Within ML-r2SCAN+rVV10, Na₂Cd₁₂Se₂S₁₃ (P1) is found to have an estimated band gap of 0.95 eV.
CsSbO(OH)₄ (P1̄) was studied in ML-r2SCAN and PBEsol, where its ε∞ equals 2.72.